crystal, space group, functional, r2SCAN band gap with spin-orbit coupling [eV]
BaLa4MgSn2O12, #148, ML-r²SCAN+SOC, 4.57
C11H14FN3O3S, #2, ML-r²SCAN+SOC, 3.33
Zn2Bi2O6(O2), P-1, ML-r²SCAN+SOC, 0.77
C7H3SeO4, #15, ML-r²SCAN+SOC, 2.15
C12H32Br2O20P4Hf6, P-1, ML-r²SCAN+SOC, 4.84
HfTa2O7, #15, ML-r²SCAN+SOC, 3.82
HfSiAg2O5, #2, ML-r²SCAN+SOC, 1.60
CdGeNP, #6, ML-r²SCAN+SOC, 0.78